1. MoCoTeO6 homobilayer: ML-r²SCAN+rVV10 (remark: this method failed a lab check) W_sep 0.543 J/m²
2. Mg6Hg6GeTe9Se6 (space group C2): ML-r²SCAN+rVV10 (remark: without LO-TO splitting) highest phonon wavenumber at q = 0 (without LO–TO splitting) 297 cm^-1